| crystal | theory | remark | electron barrier [eV] |
|---|---|---|---|
| YZn₁₂/Ge(110) contact | ML-r2SCAN with HSE06 band edges | this method failed a lab check | 0.5 |
| WIr3 on Si(001), with segregated Be | ML-r2SCAN with HSE06 band edges | this method failed a lab check | 0.7 |
| TiZn₃/InGaAs₂(110) contact | ML-r2SCAN with HSE06 band edges | this method failed a lab check | -0.2 |
| Nb₃In/Ge(111) contact | ML-r2SCAN with HSE06 band edges | this method failed a lab check | 0.5 |
| Nb₃Ir/Ge(111) contact | ML-r2SCAN with HSE06 band edges | this method failed a lab check | 0.5 |
| PtIn₂/Si(111) contact, with Se segregated at the interface | ML-r2SCAN with HSE06 band edges | this method failed a lab check | 0.6 |
| Zr5Pb3 on GaN(000-1) | ML-r2SCAN with HSE06 band edges | this method failed a lab check | 0.6 |
| IrO₂/AlGaSb₂(110) contact | ML-r2SCAN with HSE06 band edges | this method failed a lab check | 0.7 |
| VPt/AlN(10-10) contact | ML-r2SCAN with HSE06 band edges | this method failed a lab check | 2.8 |
| Mo2C on β-Ga2O3(001) | ML-r2SCAN with HSE06 band edges | this method failed a lab check | 0.4 |
| TiSb₂/AlGaAs₂(110) contact | ML-r2SCAN with HSE06 band edges | this method failed a lab check | 0.9 |
| TaNi₂Ga/Ge(111) contact | ML-r2SCAN with HSE06 band edges | this method failed a lab check | 0.5 |